# Surrogate-model predictions for known or invented materials

[ML-r²SCAN] Mg3Zr3Ga3Sn3Au4 (C2/c), (11-1) surface: vacuum work function = 4.07 eV
[ML-HSE06] amorphous Sb59Sr25Ti16 oxide (remark: a learned potential made the glass): predicted band gap including tail states = 3.97 eV